Surrogate-model predictions

{"compound": "Sn-ended Ti2SnC (0001)/Cu (111) interface", "method": "ML-r2SCAN+rVV10", "remark": "this method has passed no lab check, and failed one on pairs that react", "W_sep [J m⁻²]": 2.4}
{"compound": "Au(111) on RuB2(210) (ruthenium diboride structure)", "method": "ML-r2SCAN+rVV10", "remark": "this method has passed no lab check, and failed one on pairs that react", "W_sep [J m⁻²]": 2.74}
{"compound": "Pm-3m YZn(100) on P63/mmc Os(0001)", "method": "ML-r2SCAN+rVV10", "W_sep [J m⁻²]": 3.84}
{"compound": "Pnma LaScO3 (100) grown on Pm-3m PbTiO3 (100)", "method": "ML-r2SCAN+rVV10", "W_sep [J m⁻²]": 1.58}